A fitted model's guesses for real and hypothetical materials (not first-principles results).

At the ML-r²SCAN level, HgAg2S2 (P-3m1) shows a Fröhlich α (electrons) of 0.62.
At the ML-r²SCAN level, RbGaSe2 (Pna2_1) shows a Fröhlich α (electrons) of 1.43.
At the ML-r2SCAN+rVV10 and r2SCAN level, ordered Al0.5In0.5AgTe1.5S0.5 (C2) shows a Fröhlich α (electrons) of 0.311.
At the ML-r2SCAN+rVV10 and r2SCAN level, Ac2Se2O (R3m) shows a Fröhlich α (electrons) of 1.76.
According to ML-r²SCAN, ZnSc4O7 (C2/c) has a Fröhlich α (electrons) of 3.29.
According to ML-r2SCAN+rVV10 and r2SCAN, ordered Mg0.5Cd0.5Te (I-42d) has a Fröhlich α (electrons) of 0.47.
According to ML-r²SCAN, BiPO4 (P21/c) has a Fröhlich α (electrons) of 3.8.
According to ML-r²SCAN, YHf2AgTe8O2 (P2_1) has a Fröhlich α (electrons) of 0.84.
According to ML-r²SCAN, BaZnSb2O5 (Cm) has a Fröhlich α (electrons) of 3.36.
According to ML-r2SCAN+rVV10 and r2SCAN, C18H30F2O2P2 (P-1) has a Fröhlich α (electrons) of 4.0.
At the ML-r²SCAN level, Ba2TiO(PO4)2 (Cc) shows a Fröhlich α (electrons) of 8.6.
At the ML-r2SCAN+rVV10 and r2SCAN level, Tl2Hg3Se4 (C2/c) shows a Fröhlich α (electrons) of 1.31.